Neural-network predictions for possibly hypothetical materials (not first-principles results):

YBiSe3 [P21/m], La on Y's site; ML-HSE (remark: further charges may be stable); (+/0) defect level above the top of the valence band 0.01 eV
tetragonal Al2 Se4 Te1 [P4/nnc], point defect S_Se; ML-HSE (remark: further charges may be stable); (+/0) defect level above the top of the valence band 0.13 eV
monoclinic Bi2 O5 Sr2 [P21/m], point defect F_O; ML-r²SCAN with HSE06 band edges (remark: further charges may be stable); (+/0) defect level above the top of the valence band 2.73 eV
trigonal Pt2 Se3 Tl1 [P-3m1], point defect As_Se; ML-HSE (remark: further charges may be stable); (+/0) defect level above the top of the valence band 0.02 eV
Cd4Te3S [Pmm2], Si on Cd's site; ML-HSE (remark: further charges may be stable); (+/0) defect level above the top of the valence band 1.12 eV
Ag2Se [P43212], Sr on Ag's site; ML-HSE (remark: further charges may be stable); (+/0) defect level above the top of the valence band 0.85 eV
orthorhombic B13 C2 Li1 [Imma], point defect P_C; ML-r²SCAN with HSE06 band edges (remark: further charges may be stable); (+/0) defect level above the top of the valence band 1.34 eV
B3 ZnO, point defect Ga_Zn; ML-HSE (remark: further charges may be stable); (+/0) defect level above the top of the valence band 2.40 eV
orthorhombic N6 O1 P4 [Pnnm], point defect C_O; ML-r²SCAN with HSE06 band edges (remark: further charges may be stable); (+/0) defect level above the top of the valence band 0.65 eV
BaAgScS3 [P21/m], Sm on Ag's site; ML-HSE (remark: further charges may be stable; 4f levels left out); (+/0) defect level above the top of the valence band 1.63 eV
Y3ScSiGe3O14 [P21/c], O vacancy; ML-r²SCAN with HSE06 band edges (remark: further charges may be stable); (+/0) defect level above the top of the valence band 2.72 eV
Te3SeO8 [P-1], interstitial O; ML-r²SCAN with HSE06 band edges (remark: further charges may be stable); (+/0) defect level above the top of the valence band 0.91 eV